Surrogate-model predictions

Q: What does ML-predicted HSE06 give for P_C–S_C in zincblende silicon carbide?
A: The binding energy Eb (energy cost of separating the pair) for Fermi energy at the conduction band edge is -0.42 eV.

Q: What does ML-predicted HSE06 give for Cd_In–Li_In in indium(III) phosphide (InP)?
A: The binding energy Eb (energy cost of separating the pair) for Fermi energy at the conduction band edge is -0.59 eV.